ML estimates for possibly hypothetical materials.

| formula | space group | case | functional | remark | transition level above valence band (0/-1) [eV] |
|---|---|---|---|---|---|
| triclinic ordered Hf0.875Zr0.125O2 | No. 2 | bromine substitutional on oxygen | ML-r2SCAN with HSE06 band edges | further charges may be stable | 5.1 |
| cubic TaTiSrKO6 | No. 216 | cobalt substitutional on tantalum | ML-DFT-HSE06 | further charges may be stable | 0.6 |
| rhombohedral Zn4OS3 | No. 160 | hydrogen at an interstitial site | ML-DD-RSH-CAM | further charges may be stable | 3.2 |
| monoclinic RuPdYO5 | No. 11 | chlorine substitutional on oxygen | ML-r2SCAN with HSE06 band edges | further charges may be stable | 1.3 |
| double perovskite PtMgLa2O6 | - | calcium substitutional on lanthanum | ML-r2SCAN with HSE06 band edges | further charges may be stable | 0.5 |
| cubic indium oxide | No. 206 | magnesium substitutional on indium | ML-DFT-HSE06 | further charges may be stable | 0.8 |
| tetragonal Al2CdTe4 | No. 82 | lithium substitutional on cadmium | ML-r2SCAN+rVV10 with HSE06 band edges | further charges may be stable | 0.2 |
| tetragonal SnBeAg2Se4 | No. 82 | silicon substitutional on selenium | ML-r2SCAN+rVV10 with HSE06 band edges | further charges may be stable | 1.0 |
| hexagonal magnesium silicon nitride | No. 194 | nitrogen-on-magnesium antisite | ML-r2SCAN with HSE06 band edges | further charges may be stable | 1.8 |
| tetragonal Mo2TaO6 | No. 102 | oxygen self-interstitial | ML-r2SCAN with HSE06 band edges | further charges may be stable | 1.0 |
| orthorhombic tin telluride | No. 62 | aluminum substitutional on tin | ML-r2SCAN+rVV10 with HSE06 band edges | further charges may be stable | 0.3 |
| pyrite-type zinc peroxide | - | fluorine substitutional on oxygen | ML-r2SCAN with HSE06 band edges | further charges may be stable | 1.1 |